Estimates for ideal, clean interfaces

## film of orthorhombic NiSi(001) on rhombohedral KLaO2(0001)
estimated r2SCAN+rVV10 results
remark: this method failed a lab check: work of separation
interfacial work of separation: 0.48 J m⁻²